ML estimates for materials that may not exist (not first-principles results):

Ge(111) with a ZrRh₃ overlayer was studied in ML-r2SCAN with HSE06 band edges (remark: this method failed a lab check), where its n-type barrier height equals 0.6 eV.
TiIr3 on β-Ga2O3(001) was studied in ML-r2SCAN with HSE06 band edges (remark: this method failed a lab check), where its n-type barrier height equals 0.4 eV.
Within ML-r2SCAN with HSE06 band edges, AlN(10-10) with a Sc₃CoC₄ overlayer (remark: this method failed a lab check) is found to have an n-type barrier height of 2.6 eV.
IrGa on CdZnTe2(001) was studied in ML-r2SCAN with HSE06 band edges (remark: this method failed a lab check), where its n-type barrier height equals 0.7 eV.
Within ML-r2SCAN with HSE06 band edges, CuGa2 on AlGaN2(000-1) (remark: this method failed a lab check) is found to have an n-type barrier height of 1.6 eV.
GaSb(100) with a Hf₂Si overlayer was studied in ML-r2SCAN with HSE06 band edges (remark: this method failed a lab check), where its n-type barrier height equals 0.4 eV.
Within ML-r2SCAN with HSE06 band edges, Gd3Si5 on H-terminated diamond(001) (remark: this method failed a lab check; 4f levels left out) is found to have an n-type barrier height of 3.9 eV.
Within ML-r2SCAN with HSE06 band edges, VB2 on Si(110), with segregated Au (remark: this method failed a lab check) is found to have an n-type barrier height of 0.6 eV.
Within ML-r2SCAN with HSE06 band edges, β-Ga₂O₃(100) with an YNi₃ overlayer (remark: this method failed a lab check) is found to have an n-type barrier height of 0.1 eV.
Si(111) with an ErAu₂ overlayer, with interfacial Ge was studied in ML-r2SCAN with HSE06 band edges (remark: this method failed a lab check; 4f levels left out), where its n-type barrier height equals 0.4 eV.
Within ML-r2SCAN with HSE06 band edges, ScAu on SiGe(110) (remark: this method failed a lab check) is found to have an n-type barrier height of 0.5 eV.
Within ML-r2SCAN with HSE06 band edges, InGaP₂(001) with a VNi₃ overlayer (remark: this method failed a lab check) is found to have an n-type barrier height of 0.8 eV.
PdGa5 on InAs(110) was studied in ML-r2SCAN with HSE06 band edges (remark: this method failed a lab check), where its n-type barrier height equals -0.3 eV.
Within ML-r2SCAN with HSE06 band edges, diamond(111) with a Zr₂Pd overlayer (remark: this method failed a lab check) is found to have an n-type barrier height of 4.0 eV.
Within ML-r2SCAN with HSE06 band edges, ZnS(001) with a RhSn₂ overlayer (remark: this method failed a lab check) is found to have an n-type barrier height of 1.6 eV.
AlSb(110) with a ScIr₂ overlayer was studied in ML-r2SCAN with HSE06 band edges (remark: this method failed a lab check), where its n-type barrier height equals 0.8 eV.